# Surrogate-model predictions for known or invented materials

Ca<sub>6</sub>In(CN<sub>2</sub>)<sub>2</sub>N<sub>3</sub> (space group P2<sub>1</sub>2<sub>1</sub>2, orthorhombic) was studied in ML-DFT-r2SCAN, where its hole effective mass equals 3.5 m_e. CuPSiTe<sub>4</sub> (space group Pc, monoclinic) (carriers: holes) was studied in ML-HSE06 with spin-orbit coupling where it matters, averaged at 300 K, over all directions, where its avg. m<sub>h</sub>* at the HSE06 level equals 0.54 m_e. Within ML-r2SCAN+U, ordered Ba<sub>0.5</sub>Sr<sub>0.5</sub>MnGa<sub>2</sub>O<sub>6</sub> (space group P-3m1, trigonal) is found to have a hole effective mass of 3.4 m_e. Within ML-DFT-r2SCAN, RbTlCO<sub>3</sub> (space group C2/m, monoclinic) is found to have a hole effective mass of 3.5 m_e. Within ML-DFT-r2SCAN, NaPbCuF6 (space group P312) is found to have a hole effective mass of 8.8 m_e. Within ML-r2SCAN+rVV10, Nb<sub>3</sub>SeI<sub>3</sub>Cl<sub>4</sub> (space group P3m1, trigonal) is found to have a hole effective mass of 8.3 m_e. NdThB<sub>2</sub>CN<sub>3</sub> (space group R32, rhombohedral) (carriers: holes) was studied in ML-HSE06 with spin-orbit coupling where it matters, averaged at 300 K, over all directions, where its avg. m<sub>h</sub>* at the HSE06 level equals 0.75 m_e. SrThV<sub>2</sub>O<sub>8</sub> (space group I-4m2, tetragonal) was studied in ML-DFT-r2SCAN, where its hole effective mass equals 3.9 m_e.